Estimated by a model fitted to DFT

## cubic LaSn₃ (110)/grossite CaAl₄O₇ (111̄) junction
surrogate r2SCAN+rVV10 results
remark: this method failed a lab check: work of separation
interface separation energy: 1.4 J/m²

## cubic ScPt (110)/cubic ZrRu (100) junction
surrogate r2SCAN+rVV10 results
interface separation energy: 3.89 J/m²

## monoclinic InTaO₄ (110)/cuprite Cu₂O (110) junction
surrogate r2SCAN+rVV10 results
interface separation energy: 1.18 J/m²

## WC-type MoP (101̄0)/bcc Na (110) junction
surrogate r2SCAN+rVV10 results
interface separation energy: 1.71 J/m²

## rock-salt TbAs (100)/orthorhombic IrGe (011) junction
surrogate r2SCAN+rVV10 results
interface separation energy: 1.63 J/m²

## cubic KHgF₃ (110)/skutterudite CoSb₃ (110) junction
surrogate r2SCAN+rVV10 results
interface separation energy: 1.44 J/m²

## hexagonal Dy (0001)/rhombohedral Ti₈C₅ (0001) junction
surrogate r2SCAN+rVV10 results
interface separation energy: 3.45 J/m²

## hexagonal ZrNi₃ (101̄1)/CaCu5-type YCo₅ (101̄0) junction
surrogate r2SCAN+rVV10 results
interface separation energy: 4.42 J/m²